amorphous tantalum-germanium-sulfur (65 at.% Ta, 25 at.% Ge and 10 at.% S); ML-r2SCAN+rVV10 (remark: a learned potential made the glass); modulus of elasticity 155 GPa
cubic WFe₂Ta₄ [Fd3̄m], single Fe ↔ Ta site swap, charge: 0; ML-r2SCAN; total energy change on exchanging the positions of two nearby atoms 0.8 eV
a-Sn₂₀Hf₇.₉In₆.₅O₆₅.₆; ML-r2SCAN (remark: a learned potential made the glass); low-frequency dielectric constant 16
GaN(0001̄) with a Pt₃Pb overlayer; ML-r2SCAN with HSE06 band edges (remark: this method failed a lab check); n-type Schottky barrier height 1.8 eV